Rough figures, taken from calculations and perturbed at random

Compound	Symmetry	System	Method	Binding energy (positive if they attract) (Fermi level at the conduction band's bottom) [eV]
monoclinic HfO2	P21/c	nearest-neighbor pair of substitutional magnesium on the hafnium sublattice and fluorine at an oxygen site	approximate HSE06	0.85